Note: every value here is a machine-learned estimate of the named method's result; none was calculated or measured. Some random noise has been added.

Within surrogate DFT (r2SCAN), the segregation energy (final minus initial energy as the dopant leaves the semiconductor interior for the best interface site) for one Au atom in an interstitial position at the interface that Si(110) forms with Mo3Ge (A15) (remark: an idealized interface) comes to about -2.54 eV.
For the V/Si(110) interface with Cu at an interstitial site (remark: an idealized interface), we find the surrogate DFT (r2SCAN) bulk-to-interface segregation energy to be -1.57 eV.
Here the interface segregation energy (lowest-energy interface site minus semiconductor bulk site) for a substitutional N atom placed at the Mg0.8Al0.2O1.1-on-Si(001) interface (remark: an idealized interface; a learned potential made the glass) is given by surrogate DFT (r2SCAN) as -1.84 eV.
Density functional theory with surrogate DFT (r2SCAN) puts the interfacial dopant segregation energy for interstitial H at an interface site in the Li/Si(001) stack (remark: an idealized interface) at -1.4 eV.
Next is Bi substituting for Si at the junction of Pt3Si and SiGe(110) (remark: an idealized interface), where surrogate DFT (r2SCAN) puts the segregation energy (dopant energy at the best interface site minus that inside the semiconductor) at -1.7 eV.
The short answer is that the surrogate DFT (r2SCAN) segregation energy (negative when the best interface site is more stable than a site inside the semiconductor) for interstitial Nb at an interface site in the Sn (white tin)/Si(001) stack (remark: an idealized interface) is -1.2 eV.
Modelling the In-on-Si substitution at the buried interface of HfGe2-covered Si(001) (remark: an idealized interface) with surrogate DFT (r2SCAN), one finds that the segregation energy (negative when the best interface site is more stable than a site inside the semiconductor) is -1.26 eV.
The table lists the surrogate DFT (r2SCAN) segregation energy (best interface site versus semiconductor bulk, negative values favour pile-up) for a single Mo interstitial at the interface that Ge(110) forms with Ni2In (remark: an idealized interface) as -2.80 eV.
The segregation energy (minimum dopant energy over interface sites minus its energy within the semiconductor) that surrogate DFT (r2SCAN) assigns to a single Se atom replacing Si in the interfacial region of Ru (hcp)/SiGe(001) (remark: an idealized interface) is -2.1 eV.
In the case of Sc at an interstitial site at the interface of SiGe(110) with an overlayer of Cr (remark: an idealized interface), the interfacial segregation energy (energy at the preferred interface site, taking the semiconductor interior as zero) from surrogate DFT (r2SCAN) is -2.1 eV.
According to surrogate DFT (r2SCAN), the segregation energy (minimum dopant energy over interface sites minus its energy within the semiconductor) for C on a host lattice site at the interface of Pt on Ge(001) (remark: an idealized interface) equals -0.9 eV.
Surrogate DFT (r2SCAN) puts the segregation energy for In substituting for Ge at the buried interface of Ca5Au3-covered Ge(111) (remark: an idealized interface) at -0.7 eV.
The surrogate DFT (r2SCAN) functional places the segregation energy per atom (most stable interface position minus a position inside the semiconductor) for one Co atom in an interstitial position in the interfacial region of Nb3Ge/SiGe(110) (remark: an idealized interface) at -2.08 eV.
The surrogate DFT (r2SCAN) prediction for the segregation energy (dopant energy at the best interface site minus that inside the semiconductor) of interstitial Au at the Si(111) face beneath a layer of Y3Ge5 (remark: an idealized interface) is -1.44 eV.
Density functional theory with surrogate DFT (r2SCAN) puts the interfacial dopant segregation energy for the LaSi (FeB type)/Ge(001) heterointerface hosting a single Si atom replacing Ge (remark: an idealized interface) at -0.11 eV.
Based on surrogate DFT (r2SCAN), the segregation energy (minimum dopant energy over interface sites minus its energy within the semiconductor) for interstitial Na at the interface between Ga0.9Al0.1O1.5 and Si(001) (remark: an idealized interface; a learned potential made the glass) is estimated at about -3.42 eV.
The surrogate DFT (r2SCAN) prediction for the segregation energy (best interface site versus semiconductor bulk, negative values favour pile-up) of an interstitial N atom at the plane of contact between AuZn and Si(110) (remark: an idealized interface) is -1.39 eV.
Property: minimum segregation energy (interface minus semiconductor interior, at the most favourable site); system: substitutional C at the interface of Si(001) with an overlayer of Y3Au2 (remark: an idealized interface); surrogate DFT (r2SCAN) value: about -1.4 eV.
